Estimated by a model fitted to DFT

wurtzite OZn, pair made of Si substituting for O and Cu substituting for Zn (Si_O–Cu_Zn) by estimated HSE06 (remark: shallow levels aren't counted) -> charge-state transition level (4+/3+) under the CBM 2.13 eV
4H-SiC (space group P63mc), Cl on C's site next to F on C's site by ML-predicted HSE06 -> pairing energy (Cl_C^+ + F_C^+ → (Cl_C–F_C)^2+, positive means attraction) 1.2 eV
rocksalt MgO (space group Fm-3m, #225), Cu interstitial migration, charge state 0 by ML-predicted r2SCAN -> migration barrier 0.32 eV
rutile O2Sn, pair made of In substituting for Sn and Ca substituting for Sn (In_Sn–Ca_Sn) by ML-estimated HSE06 -> pairing energy (Ca_Sn^+ + In_Sn^0 → (Ca_Sn–In_Sn)^+, positive means attraction) 1.03 eV
monoclinic HfO2, pair made of Y substituting for Hf and In substituting for Hf (Y_Hf–In_Hf) by surrogate HSE06 -> pairing energy (In_Hf^0 + Y_Hf^0 → (In_Hf–Y_Hf)^0, positive means attraction) 1.06 eV
zinc-blende InP (space group F-43m), F on P's site next to interstitial F by estimated HSE06 -> pairing energy (neutral pair from neutral constituents, positive means attraction) 2.42 eV
monoclinic ZrO2 (space group P21/c), interstitial O next to interstitial vanadium (V, which isn't a vacancy) by ML-HSE06 (remark: shallow levels aren't counted) -> charge-state transition level (-/2-) under the CBM 0.68 eV
fcc Rh (space group Fm-3m, #225), He interstitial migration by surrogate r2SCAN -> migration barrier 0.32 eV